Estimated by a model fitted to DFT

crystal	theory	remark	result
tetragonal Y₂BiO₂ (101)/cubic Fe (100) interface	ML-r2SCAN+rVV10	-	work of separation per unit area 1.6 J m-2
orthorhombic SrSn (010)/hexagonal BaAg₅ (10-10) interface	ML-r2SCAN+rVV10	-	work of separation per unit area 1.1 J m-2
hexagonal Ru (10-11)/rhombohedral RbHoSe₂ (0001) interface	ML-r2SCAN+rVV10	this method failed a lab check: work of separation	work of separation per unit area 0.5 J m-2
Zr-ended orthorhombic perovskite-type CaZrO₃ (010)–Sc (0001) interface	ML-r2SCAN+rVV10	this method failed a lab check: a work of adhesion's change between two substrates	interface separation energy 2 J m-2